| compound | symmetry | functional | result |
|---|---|---|---|
| rhombohedral As2CsCu3K2 | R-3m | ML-r2SCAN+rVV10 shifted to the HSE06 gap | predicted onset above band gap 0.063 eV |
| orthorhombic Be2HgS2Se | Cmc21 | ML-r2SCAN+rVV10 | predicted least direct gap 2.35 eV |
| Na2Cu(PO4)F | P21/c | ML-r2SCAN+U | magnetisation 0.022 T |
| orthorhombic BeCo2Hf | Cmmm | ML-r2SCAN | transverse sound speed 2.74 km/s |
| monoclinic In2La4O | P21/m | ML-r2SCAN | Debye temperature 169 K |
| tetragonal Ba5Cu2O8 | I4/mmm | ML-r2SCAN | ionic permittivity 12.3 |
| SrMg2Sb2(0001) [P-3m1] on CuAlTe2(110) [I-42d] | - | ML-r2SCAN+rVV10 with HSE06 band edges | conduction offset (film less substrate) -0.53 eV |
| tetragonal Br3NbO | P-421m | ML-r2SCAN+rVV10 shifted to the HSE06 gap | birefringence at long wavelengths 0.102 |